ML-r2SCAN+rVV10 predicts that P42/mnm CrO2(100) on F-43m InP(100), fit 3 (remark: this method failed a lab check) has a separation work of 1.60 J/m². ML-r2SCAN+rVV10 predicts that orthorhombic NbB (010) on top of hexagonal MgTe (10-10) (remark: this method failed a lab check) has a separation work of 1.74 J/m². ML-r2SCAN+rVV10 predicts that P63/mmc Ta2AlC(0001) on Pmc21 AlInN2(010) [wurtzite (10-10)] (remark: this method failed a lab check) has a separation work of 3.66 J/m². ML-r2SCAN+rVV10 predicts that cubic Cs (110) on top of tetragonal Ga2AsP (100) [zincblende (110)] (remark: this method failed a lab check) has a separation work of 0.75 J/m². ML-r2SCAN+rVV10 gives monoclinic As2Te3 (001) on top of trigonal Ge3N4 (10-10) (remark: this method failed a lab check) a separation work of 1.25 J/m². ML-r2SCAN+rVV10 gives trigonal Ag2BaS2 (10-11) on top of orthorhombic Zn2SnO4 (010) [spinel (110)] (remark: this method failed a lab check) a separation work of 1.25 J/m². ML-r2SCAN+rVV10 gives cubic Rb2O (111) on top of tetragonal Hf5Te4 (110) (remark: this method failed a lab check) a separation work of 0.37 J/m². ML-r2SCAN+rVV10 gives P213 CoSi(100) on P42/mnm GeO2(110), fit 2 (remark: this method failed a lab check) a separation work of 1.30 J/m².